ML-DFT-r2SCAN predicts that the (100) surface of La3Ge2N2 [P21/m] has a work function of 2.9 eV.
ML-r2SCAN+rVV10 with HSE06 band edges gives a missing Ba atom (v_Ba) in BaMg2ZnFe2Se7 [P-1] (in the growth that favours it most) (remark: further charges may be stable) an energy of defect formation with the Fermi level at the gap centre of 1.0 eV.
ML-r2SCAN+rVV10 predicts that non-crystalline Hf0.68B0.16Zr0.11Si0.05O1.62N0.2 (remark: a learned potential made the glass) has a mass density of 7.9 g/cm3.
ML-r2SCAN+rVV10, without spin-orbit coupling, averaged at 300 K, over all directions predicts that RbLaS2 [R-3m] has a direction-averaged hole mass of 1.6 m_e.
ML-DFT-r2SCAN predicts that La4Mg2Ta3Ga3Sn6Ir12 [R-3m] has a B0 of 152 GPa.
ML-DFT-r2SCAN gives AuZn2Ga [I4/mmm] an estimated VBM–CBM gap of 0.0 eV.
an ML model of the study of adsorption in HSE06 (starting from r2SCAN+rVV10's structures) predicts that the (11-20) surface of Li6Ba2SrTe6 [R-3] has a HSE06 adsorption energy of CO of -0.3 eV.
ML-DFT-r2SCAN gives amorphous SiO2/HfO2 with an oxide layer of 75% Eu and 25% Ba (remark: a learned potential made the glass; this method failed a lab check; the HfO2 is largely crystalline) a ΔVt of -0.71 V.
ML-r2SCAN+U predicts that NaCdMoF7 [Cmcm] has an electron effective mass of 14 m_e.
ML-r2SCAN+U predicts that NdMnO4 [I41/amd] has a B0 of 125 GPa.
ML-DFT-r2SCAN predicts that amorphous B75Al25 oxynitride with 32% N (remark: a learned potential made the glass) has an εs of 5.2.
ML-r2SCAN+rVV10 with HSE06 band edges predicts that Fe vacancy in Ag2GaFeSe4 [I-4] (in the growth that favours it most) (remark: further charges may be stable) has an energy of defect formation with the Fermi level at the gap centre of 1.2 eV.